Predictions of a model fitted to DFT for real and hypothetical materials:

PdCu3 contact to CdS(000-1); ML-r²SCAN with HSE06 band edges (remark: this method failed a lab check); electron barrier: 0.40 eV
orthorhombic InGaN2 [Pmc2_1], one gallium and one indium atom with their lattice sites swapped, charge: 0; ML-DFT (r2SCAN); energy to exchange two nearby atoms: -0.11 eV
triclinic Al2AgPSe5O2 [P-1]; ML-r²SCAN+rVV10, quasi-harmonic to first order; mean linear thermal expansion at 300 K by r2SCAN: 13.6 10⁻⁶/K
hexagonal YSc2B6 [P6/mmm]; ML-DFT (r2SCAN) (remark: without LO-TO splitting); highest zone-center phonon: 769 cm⁻¹
hexagonal MnS [P6_3/mmc], absolute temperature 300 K; ML-DFT (r2SCAN); isotopically pure lattice thermal conductivity: 3.9 W/(m K)
a-Ge9As17Se74; ML-r²SCAN+D3 (remark: a learned potential made the glass); estimated gap without tail states: 1.71 eV
BaCuO2 [C2], neutral Cu vacancy, Cu-rich; ML-r²SCAN+U; formation energy: 1.37 eV
RbCdCl3 [Pnma], Tb on Cd's site, in the growth that favours it most; ML-r²SCAN+rVV10 with HSE06 band edges (remark: further charges may be stable); formation energy with Fermi level in mid gap: -0.37 eV
orthorhombic KInSe2 [Pbca]; ML-r²SCAN and r²SCAN+rVV10; static dielectric constant: 9.5
a-Hf0.7La0.3O1.35N0.34/4H-SiC interface; ML-r²SCAN with hybrid band edges (remark: a learned potential made the glass; this method failed a lab check); electron barrier: 0.31 eV
cubic La [Im-3m], dilute Ga dopant; ML-DFT (r2SCAN); heat of solution from its element: -0.82 eV
monoclinic Y6P5F [C2/m]; ML-DFT (r2SCAN); plasma frequency: 3.81 eV
monoclinic Mg2SbN3 [C2/c], N-site vacancy; ML-DD-RSH-CAM (remark: further charges may be stable); transition level above valence band (+1/0): 2.77 eV
CuBr(110) deposited on CaCO3(21-34); ML-r²SCAN+rVV10 (remark: this method failed a lab check); work of separation: 0.45 J/m²
orthorhombic ScCl3 [Cmcm]; ML-DD-RSH-CAM; estimated band gap: 6.04 eV
orthorhombic BaCd3O4 [Cmmm]; ML-r²SCANh; static dielectric constant: 25.5
orthorhombic Pd5As3 [Imm2]; ML-r²SCAN, quasi-harmonic to first order; mean linear thermal expansion at 300 K by r2SCAN: 13.1 10⁻⁶/K
amorphous 36.1Al2O3·38.1MgO·25.9SiO2; ML-DFT (r2SCAN) (remark: a learned potential made the glass); formation energy: -3.03 eV/atom
monoclinic CsKGeS2 [C2/m]; ML-r²SCAN+rVV10; hole mass: 3.09 m_e
triclinic Ga8Sn2SbAs3Se2 [P1]; ML-G0W0 with spin-orbit coupling; estimated band gap: 0.77 eV
FeHf2S4 [Cm]; ML-hybrid DFT (HSE06); electronic permittivity: 14.4
tetragonal SiSn2Ge2O10 [I422]; ML-DFT (r2SCAN); electronic permittivity by r2SCAN: 3.48
crystalline NbC/a-Al2O3; ML-DFT (r2SCAN) (remark: a learned potential made the glass); unrelaxed work of separation: 1.24 J/m²
PbHfN2 [P-3m1]; ML-hybrid DFT (HSE06); estimated band gap: 0.78 eV